{"compound": "amorphous SiO2-La2O3-SrO (24.2 mol% La2O3 and 18.6 mol% SrO, balance SiO2)", "method": "ML-DFT (r2SCAN)", "remark": "a learned potential made the glass", "estimated gap with tail states [eV]": 4.5}